Estimated by a model fitted to DFT

At the estimated HSE06 level, the B_Ge-N_i associate in zinc blende SiGe (alloy in an ordered configuration) (remark: shallow levels aren't counted) shows a (2-/-) charge transition level above the VBM of 1.03 eV. At the estimated HSE06 level, Pt_i diffusion in ZnS (F-43m, cubic) (zinc-blende, +1 charge state) shows a migration barrier of 0.49 eV. According to surrogate HSE06, Ge on Y's site next to Sr on Y's site in cubic Y2O3 (Ia-3) (remark: shallow levels aren't counted) has a (+/2+) charge transition level above the VBM of 0.43 eV. According to surrogate HSE06, Al on Sn's site next to Si on Sn's site in rutile SnO2 (P42/mnm) (remark: shallow levels aren't counted) has a (-/0) charge transition level above the VBM of 1.2 eV. According to ML-predicted HSE06, As on Hf's site next to interstitial H in monoclinic HfO2 (P21/c) (remark: shallow levels aren't counted) has a (0/2+) charge transition level above the VBM of 2.93 eV. At the ML-estimated HSE06 level, the Cl_C-N_C associate in C (Fd-3m, cubic) (remark: shallow levels aren't counted) shows a (-/0) charge transition level above the VBM of 4.46 eV. At the estimated HSE06 level, the Nb_Ga-O_P associate in zinc blende GaP (F-43m, cubic) shows an Eb (energy cost of separating the pair) for p-type limit, EF = Ev of -0.51 eV. According to ML-HSE06, Ta on Ga's site next to interstitial H in beta-Ga2O3 (C2/m) has an Eb (energy cost of separating the pair) for (Ta_Ga-H_i)^••• from Ta_Ga^•• + H_i^• of -0.69 eV. At the ML-r2SCAN level, Mo_i diffusion in AlAs (F-43m, cubic) (zinc-blende, +2 charge state) shows a migration barrier of 1.41 eV. According to ML-estimated HSE06, Sr_i diffusion in Si (Fd-3m, cubic) (diamond-cubic, +2 charge state) has a migration barrier of 1.45 eV. According to surrogate HSE06, interstitial Cu next to interstitial Li in wurtzite GaN (P63mc) has an Eb (energy cost of separating the pair) for (Cu_i-Li_i)^••• from Cu_i^•• + Li_i^• of -0.74 eV. According to ML-r2SCAN, Te_i diffusion in WSe2 (P6_3/mmc, hexagonal) (bulk 2H, neutral) has a migration barrier of 1.18 eV. According to surrogate HSE06, the N_O-H_i associate in bromellite (BeO) (remark: shallow levels aren't counted) has a (0/+) charge transition level above the VBM of 0.56 eV. At the ML-predicted HSE06 level, the O_F-W_Ca associate in fluorite CaF2 (remark: shallow levels aren't counted) shows a (2-/-) charge transition level above the VBM of 8.67 eV. At the ML-r2SCAN level, vacancy-assisted diffusion of substitutional oxygen on carbon sites in SiC (F-43m, cubic) (3C, neutral) shows a migration barrier of 3.95 eV. At the ML-estimated HSE06 level, the Fe_Zr-Mn_i associate in baddeleyite (ZrO2) shows an Eb (energy cost of separating the pair) for (Fe_Zr-Mn_i)^••• from Fe_Zr′ + Mn_i^•••• of 1.52 eV.